Estimates from a network trained on simulations for possibly hypothetical materials:

1. Fe₃₈Ca₃₃Ni₁₈Nb₁₁ glass: ML-r²SCAN (remark: a learned potential made the glass; the modulus is about 15% above a fully relaxed glass's) Young's modulus 46.7 GPa
2. Ba3In8Al3 (space group C2/m), (010) surface: ML-r²SCAN surface energy 0.60 J/m2